Approximate values: calculated results with some random noise added.

For a system consisting of antimony occupying Ge or Si lattice sites at the interface of germanium on (110)-oriented silicon (areal density 0.8 × 10¹⁴ cm⁻²), the approximate r2SCAN segregation energy relative to bulk germanium is -0.01 eV.
The short answer is that the approximate r2SCAN segregation energy relative to bulk silicon for an interstitial F atom at the GaP-on-Si(001) interface (areal density 1.69 × 10¹⁴ cm⁻²) is about -0.5 eV.
If approximate r2SCAN is used for Sb_Ge or Sb_Si at the Si0.75Ge0.25/Si(001) interface (areal density 1.69 × 10¹⁴ cm⁻²) (remark: the alloy is an ordered stand-in), the resulting segregation energy relative to bulk silicon is about 0.02 eV.
Based on approximate r2SCAN, the bulk-to-interface segregation energy ΔE_seg (In0.5Al0.5As bulk reference) for selenium substituted for arsenic at the interface of In0.5Al0.5As grown on In0.5Ga0.5As(001) (areal density 0.72 × 10¹⁴ cm⁻²) is estimated at about -0.12 eV.
Approximate HSE06 | Ga_Ge or Ga_Si at the Si0.5Ge0.5/Si(111) interface (areal density 1.95 × 10¹⁴ cm⁻²) (remark: the alloy is an ordered stand-in) | bulk-to-interface segregation energy ΔE_seg (Si0.5Ge0.5 bulk reference) | about -0.02 eV
The value we adopt for the approximate r2SCAN bulk-to-interface segregation energy ΔE_seg (GaAs bulk reference) of phosphorus substituted for arsenic at the interface of Al0.5Ga0.5As grown on GaAs(001) (areal density 0.78 × 10¹⁴ cm⁻²) is -0.1 eV.
Approximate r2SCAN | interstitial Cu at the In0.5Al0.5As/InP(001) interface (areal density 1.43 × 10¹⁴ cm⁻²) | bulk-to-interface segregation energy ΔE_seg (In0.5Al0.5As bulk reference) | about -0.04 eV
In the approximate r2SCAN description of a substitutional Ge impurity (Ga or In site) at the In0.5Ga0.5As/InP(001) interface (areal density 0.72 × 10¹⁴ cm⁻²), the bulk-to-interface segregation energy ΔE_seg (In0.5Ga0.5As bulk reference) is 0.1 eV.
